Calculated results with some random noise added

formula; space group; case; method; remark; result
rutile GeO2; P42/mnm; vacancy of Ge next to a vacancy of O; approximate HSE06; "v_Ge–v_O(+2) can rearrange into a lower defect; the host may rearrange around v_Ge–v_O(+2); a lower state of v_Ge–v_O(+2) may be missing; v_Ge–v_O can rearrange into a lower defect; v_Ge(0) can rearrange into a lower defect; the host may rearrange around v_Ge(0); v_Ge can rearrange into a lower defect"; binding energy (positive if they attract) (Fermi level at the valence band's top) 2.07 eV
Si (silicon); -; H–Pt complex (H_i–Pt_Si); approximate HSE06; -; binding energy (positive if they attract) (Fermi level at mid-gap) 1.13 eV
HfZrO4 (HZO); Pc, #7; Ga–C complex (Ga_Hf–C_O), alloy with ordered site occupancy; approximate HSE06; -; binding energy (positive if they attract) (between neutral defects) 4.18 eV
baddeleyite-type hafnia; -; Sr–Lu complex (Sr_Hf–Lu_Hf); approximate HSE06; -; binding energy (positive if they attract) (Lu_Hf(-1) + Sr_Hf(-2) → Lu_Hf–Sr_Hf(-3)) -0.18 eV